Machine-learning estimates, not calculations

{"compound": "HfO₂", "space_group": "Pca2₁", "system": "defect pair of C incorporated on the O sublattice and S incorporated on the O sublattice", "method": "ML-predicted HSE", "binding energy (positive if they attract) (Fermi level at the conduction band's bottom) [eV]": 0.01}
{"compound": "4H-SiC", "space_group": "P63mc", "system": "Co on C's site next to vanadium (V, which isn't a vacancy) on Si's site", "method": "surrogate HSE", "remark": "shallow levels aren't counted", "transition level above valence band (+3/+2) [eV]": 0.15}